Machine-learning estimates for materials that may not exist.

BaGdS2F [P-1]
functional: ML-r2SCAN+rVV10
linear pressure coefficient of Eg: -38 meV/GPa

AuTaO2 [P63/mmc]
functional: ML-DFT-r2SCAN
linear pressure coefficient of Eg: -6 meV/GPa

Cs-Au compound CsAu [Pm-3m, no. 221]
functional: ML-DFT-r2SCAN
linear pressure coefficient of Eg: -135 meV/GPa

KTP-type KGeO(PO4)
functional: ML-DFT-r2SCAN
linear pressure coefficient of Eg: 98 meV/GPa

Ge4H7O2B [P21, no. 4]
functional: ML-r2SCAN+rVV10
linear pressure coefficient of Eg: -141 meV/GPa

RbGaCr2O8 [C2/m]
functional: ML-DFT-r2SCAN
linear pressure coefficient of Eg: 14 meV/GPa

Tm2GeO5 [P21/c, no. 14]
functional: ML-DFT-r2SCAN
remark: 4f levels left out
linear pressure coefficient of Eg: 24 meV/GPa

grossite CaAl4O7
functional: ML-DFT-r2SCAN
linear pressure coefficient of Eg: 46 meV/GPa

Y4GeSe3O5 [R3, no. 146]
functional: ML-DFT-r2SCAN
linear pressure coefficient of Eg: 20 meV/GPa

BOF [Pmn21, no. 31]
functional: ML-r2SCAN+U
linear pressure coefficient of Eg: 78 meV/GPa

calcium titanium oxide (CaTiO3) [P-1, no. 2]
functional: ML-DFT-r2SCAN
linear pressure coefficient of Eg: 11 meV/GPa

lanthanum lutetium oxide (LaLuO3) [P-3m1, no. 164]
functional: ML-DFT-r2SCAN
linear pressure coefficient of Eg: -3 meV/GPa

lithium tantalum selenide (Li3TaSe4) [P212121, no. 19]
functional: ML-r2SCAN+rVV10
linear pressure coefficient of Eg: -51 meV/GPa

PbInAlF6 [P312]
functional: ML-DFT-r2SCAN
linear pressure coefficient of Eg: -170 meV/GPa

strontium yttrium copper selenide (SrYCuSe3) [Cmcm, no. 63]
functional: ML-DFT-r2SCAN
linear pressure coefficient of Eg: -18 meV/GPa

Bi2OF5 [C2/m, no. 12]
functional: ML-DFT-r2SCAN
linear pressure coefficient of Eg: -18 meV/GPa

radium platinum oxide (Ra2PtO3) [Immm, no. 71]
functional: ML-DFT-r2SCAN
linear pressure coefficient of Eg: 3 meV/GPa

Li2C2O4·8H2O [P-1, no. 2]
functional: ML-DFT-r2SCAN
linear pressure coefficient of Eg: 20 meV/GPa

cesium indium silver telluride (CsIn4Ag3Te8) [P63/m, no. 176]
functional: ML-r2SCAN+rVV10
linear pressure coefficient of Eg: 33 meV/GPa

TiAs2O6F2 [P-3m1, no. 164]
functional: ML-r2SCAN+rVV10
linear pressure coefficient of Eg: -5 meV/GPa

C14H15NO7 [P21, no. 4]
functional: ML-DFT-r2SCAN
linear pressure coefficient of Eg: -86 meV/GPa

barium tungsten oxide (Ba2W3O8) [Cm, no. 8]
functional: ML-r2SCAN+U
linear pressure coefficient of Eg: -3 meV/GPa

RuP3O9 [P-1, no. 2]
functional: ML-DFT-r2SCAN
linear pressure coefficient of Eg: 6 meV/GPa